Estimated by a model fitted to DFT

According to ML-estimated r2SCAN+rVV10, the cubic VH$_{2}$(110)/tetragonal V$_{3}$B$_{2}$(201) interface has an interface separation energy of 4.3 J/m^2. At the ML-estimated r2SCAN+rVV10 level, the monoclinic MoTe$_{2}$(001)/TiO$_{2}$(100) [P4$_{2}$/mnm] interface (remark: this method failed a lab check: work of separation) shows an interface separation energy of 0.2 J/m^2. According to ML-estimated r2SCAN+rVV10, the orthorhombic FeB(001)/rhombohedral Al$_{2}$O$_{3}$(01$\bar{1}$2) interface (remark: this method failed a lab check: work of separation) has an interface separation energy of 1.1 J/m^2. At the ML-estimated r2SCAN+rVV10 level, Fm-3m HoTe(100) on P6/mmm YGa2(11-20) shows an interface separation energy of 1.4 J/m^2.